# Machine-learning estimates for materials that may not exist

crystal, method, remark, Schottky barrier height for electrons [eV]
Pm-3m ScAl3(110) on I-42m Cu2CdGeTe4(001), ML-r2SCAN+rVV10 with HSE06 band edges, this method failed a lab check, 0.22
Al(111) (Fm3̄m) on ThOTe(001) (P4/nmm), ML-r2SCAN+rVV10 with HSE06 band edges, this method failed a lab check, -0.24
Fm-3m Ag(100) on P-4m2 AlGaAs2(100) [zincblende (110)], ML-r2SCAN+rVV10 with HSE06 band edges, this method failed a lab check, 1.05
Rh₂P(100) (Fm3̄m) on ZnS(101̄0) (P6₃mc), ML-r2SCAN+rVV10 with HSE06 band edges, this method failed a lab check, 1.53